Q: What does ML-r2SCAN give for LaMg7Cu5 in Imm2?
A: The real part of the dielectric function at 633 nm is -13.3.